Estimates from a network trained on simulations:

According to ML-r2SCAN, the (20$\bar{1}$) facet of In$_{2}$MgO$_{5}$Sr in C2/m has an ionization potential of 5.36 eV. According to ML-r2SCAN, the (111) facet of Br$_{2}$Mn in Fm$\bar{3}$m has an ionization potential of 6.76 eV. At the ML-r2SCAN level, the (101) surface of Dy2Mo4O15 in P-1 (remark: 4f levels left out) shows an ionization potential of 7.85 eV. According to ML-r²SCAN+U+rVV10, the (010) surface of CuFe2O4 in Imma has an ionization potential of 5.98 eV. According to ML-r2SCAN, the (001) facet of AgO$_{4}$Ra$_{2}$Sc in P4/mmm has an ionization potential of 3.39 eV. According to ML-r2SCAN, the (112) facet of Fe$_{5}$Li$_{3}$O$_{9}$ in C2/c has an ionization potential of 5.09 eV. At the ML-r²SCAN+rVV10 level, the (010) facet of BaOSeSr in Pca2$_{1}$ shows an ionization potential of 3.81 eV. At the ML-r2SCAN level, the (01$\bar{1}$) facet of BaCa$_{2}$CuF$_{8}$ in P$\bar{1}$ shows an ionization potential of 6.61 eV. At the ML-r²SCAN+rVV10 level, the (061) facet of ordered Zn$_{0.25}$Mg$_{0.75}$F$_{2}$ in Cmmm shows an ionization potential of 8.75 eV. At the ML-r2SCAN level, the (010) facet of O$_{6}$WY$_{2}$ in F222 shows an ionization potential of 7.09 eV. According to ML-r²SCAN+rVV10, the (110) surface of Ba4Al6O12Se in I-43m has an ionization potential of 3.75 eV. According to ML-r2SCAN, the (10$\bar{1}$1) facet of AgBBe$_{2}$F$_{2}$O$_{3}$ in R32 has an ionization potential of 6.57 eV. At the ML-r2SCAN level, the (010) facet of ordered Hf$_{0.5}$Zr$_{0.5}$O$_{2}$ in P2$_{1}$2$_{1}$2$_{1}$ shows an ionization potential of 7.57 eV. According to ML-r²SCAN+rVV10, the (10$\bar{1}$4) facet of Ag$_{3}$K$_{2}$NaP$_{2}$ in R$\bar{3}$m has an ionization potential of 3.09 eV. At the ML-r²SCAN+rVV10 level, the (20$\bar{1}$) facet of Ga$_{2}$In$_{4}$S$_{6}$Te$_{3}$ in P2$_{1}$/m shows an ionization potential of 5.85 eV. At the ML-r²SCAN+D4 level, the (11-3) surface of Tc2TeO6 in P21/c shows an ionization potential of 5.91 eV. At the ML-r2SCAN level, the (010) facet of CuSSiTe in Cc shows an ionization potential of 5.22 eV. According to ML-r²SCAN+rVV10, the (10$\bar{1}$2) facet of CdS in P6$_{2}$22 has an ionization potential of 6.03 eV. At the ML-r²SCAN+rVV10 level, the (10$\bar{1}$1) facet of As$_{2}$O$_{6}$Sn in P$\bar{3}$1m shows an ionization potential of 6.72 eV. According to ML-r²SCAN+rVV10, the (100) surface of CuSbP2S6 in P21 has an ionization potential of 6.04 eV. According to ML-r²SCAN+D4, the (110) facet of As$_{2}$Ge in Pbam has an ionization potential of 5.21 eV. According to ML-r²SCAN+rVV10, the (011) surface of SmAlSF4 in Cmcm (remark: 4f levels left out) has an ionization potential of 6.71 eV. At the ML-r²SCAN+rVV10 level, the (0001) facet of AsNaZn in P6$_{3}$/mmc shows an ionization potential of 2.17 eV. At the ML-r²SCAN+rVV10 level, the (001) facet of Sn$_{2}$Sr$_{3}$ in P4$_{3}$2$_{1}$2 shows an ionization potential of 2.64 eV.